Approximate values from a learned model for real and hypothetical materials (not simulated directly)

ML-r2SCAN with HSE06's shift gives amorphous Hf72Zr15Ni7Al6 oxide (remark: a learned potential made the glass; this method failed a lab check) a predicted Tauc gap of 5.04 eV.